ML-DFT (r2SCAN) predicts that the (11-2) surface of Na2In2Bi4Te4As2Se3 (P-1) has a meta-GGA (r2SCAN) adsorption energy for *F of -0.2 eV.
ML-r2SCAN+rVV10 predicts that Co(0001)/SnSe₂ monolayer has a work per unit area to rigidly separate the interface of 3.3 J/m^2.
ML-r2SCAN+rVV10 with HSE06 band edges gives CaF₂(111)/SnSe(100) [Pnma] an Ev(CaF₂) - Ev(SnSe) of -5.1 eV.
an ML model of a dielectric-dependent hybrid + spin-orbit coupling predicts that the Ba₀.₅Ca₀.₅HfO₃/SrTiO₃ heterojunction on BaTiO₃(001) (remark: this method failed a lab check) has an Ec(SrTiO₃) - Ec(Ba₀.₅Ca₀.₅HfO₃) of -1.9 eV.
ML-DFT (r2SCAN) gives CaTi₂GaGe (#107) a compression modulus of 78 GPa.
ML-DFT (r2SCAN) predicts that amorphous S84Er16 oxide (remark: a learned potential made the glass) has an E_form of -2.3 eV/atom.
ML-r2SCAN+rVV10 gives amorphous Hf₀.₈₄Te₀.₀₈Nb₀.₀₈O₂.₀₄ (remark: a learned potential made the glass) an E_form of -3.5 eV/atom.
ML-DFT (r2SCAN) predicts that the (101) face of Ga₅Ag₃ (#140) has an electron work function of 4.3 eV.